Machine-learning estimates, not calculations

formula & symmetry & system & method & complex binding energy ((Cu_i–Cu_i)^0 formed from Cu_i^- + Cu_i^+, positive if bound) [eV] \\
\hline
α-Al2O3 & R-3c & Cu_i-Cu_i & ML-DFT-HSE06 & 1.75 \\